# A fitted model's guesses (not calculations)

NbZn2IrRu4 [P4/mmm] by ML-DFT-r2SCAN -> formation enthalpy -0.15 eV per atom
Hf4Pt4ZnSn3 [P-43m], neutral Hf vacancy, Hf-rich by ML-DFT-r2SCAN -> ΔEf 3.80 eV
amorphous Hf45Al30Y18B7 oxide by ML-DFT-r2SCAN (remark: a learned potential made the glass) -> εs 15.2
(001)-oriented Ca3SrGeSi surface [P21/m] by an ML model of the study of adsorption in HSE06 (starting from r²SCAN's structures) -> HSE06-calculated oxygen adsorption energy ΔE_O -1.49 eV
Gd2NiN [Cmcm] by ML-DFT-r2SCAN -> formation enthalpy -1.00 eV per atom
a-Co0.61Ta0.2Zr0.19 by ML-DFT-r2SCAN (remark: a learned potential made the glass) -> density (d) 10.44 g/cm^3
MnBeKSe3 [Cmcm] by ML-DFT-r2SCAN -> shear modulus G 15.8 GPa
Pd5Pt4Si4 [I4/m] by ML-DFT-r2SCAN -> plasma frequency ωp 4.08 eV
interface of NaSbO3 with LaScO3, (001) orientation, at the in-plane lattice constant of La0.5Y0.5ScO3 by an ML model of a dielectric-dependent hybrid + spin-orbit coupling (remark: this method failed a lab check) -> VBO (NaSbO3 relative to LaScO3) -0.60 eV
AlPd3Sr4 [P4/mmm] by ML-DFT-r2SCAN -> compression modulus 39.2 GPa
(10-11)-oriented In6BeCa3SiAs8 surface [P3], from the bulk band edges by ML-DFT-r2SCAN -> IP 4.21 eV
(0001)-oriented Mo30Cd6Sc2C29 surface [R-3m] by ML-DFT-r2SCAN -> surface energy γ 0.66 J/m^2
IrNiMg2Si2 [Ibam] by ML-DFT-r2SCAN -> formation enthalpy -0.52 eV per atom
Mo [Im-3m], dilute Ga solute by ML-DFT-r2SCAN -> enthalpy of dissolution of the solute from its elemental form -0.22 eV
YZr3Ta8 [R3m] by ML-DFT-r2SCAN -> compression modulus 144 GPa
(0001)-oriented MgNb2O6 surface [P-31m] by ML-DFT-r2SCAN -> surface energy γ 0.77 J/m^2